crystal	functional	remark	ΦBn [eV]
Ti3AlN(100)/KrF2(112) Schottky contact	ML-r2SCAN+rVV10 with HSE06 band edges	this method failed a lab check	0.8
Bi3Se4(0001)/BaMgF4(010) Schottky contact	ML-r2SCAN+rVV10 with HSE06 band edges	this method failed a lab check	4.2
tetragonal MoO2(001)/CaMg2As2(10-11) Schottky contact	ML-r2SCAN+rVV10 with HSE06 band edges	this method failed a lab check	1.4
LaCu2(10-11)/BaHCl(001) Schottky contact	ML-r2SCAN+rVV10 with HSE06 band edges	this method failed a lab check	0.9
Pbcn W2C(101) on Fm-3m BaSe(100)	ML-r2SCAN+rVV10 with HSE06 band edges	this method failed a lab check	0.3
P63/mmc Ho(0001) on Pnma GdAlO3(100)	ML-r2SCAN+rVV10 with HSE06 band edges	this method failed a lab check; 4f levels left out	2.1
Ti3Al(0001)/rhombohedral Al2O3(0001) Schottky contact	ML-r2SCAN+rVV10 with HSE06 band edges	this method failed a lab check	3.6
hexagonal NbN(10-10)/RbTmS2(0001) Schottky contact, coincidence cell 2	ML-r2SCAN+rVV10 with HSE06 band edges	this method failed a lab check; 4f levels left out	3.0